Estimated by a model fitted to DFT

{"formula": "P63/mmc BN(0001) on I41/a BaAu2O4(110)", "xc": "ML-r2SCAN+rVV10", "work of separation (WoS) [J m⁻²]": 0.61}
{"formula": "InN (10-10) (P6_3mc) with a ScB12 (100) (Fm-3m) overlayer", "xc": "ML-r2SCAN+rVV10", "remark": "this method failed a lab check: work of separation", "work of separation (WoS) [J m⁻²]": 2.48}
{"formula": "NiSi (001) (Pnma) with a TiSi (210) (Pnma) overlayer", "xc": "ML-r2SCAN+rVV10", "work of separation (WoS) [J m⁻²]": 3.27}
{"formula": "TlErS2 (0001) (R-3m) with a Ba3P4 (010) (Fdd2) overlayer", "xc": "ML-r2SCAN+rVV10", "work of separation (WoS) [J m⁻²]": 0.45}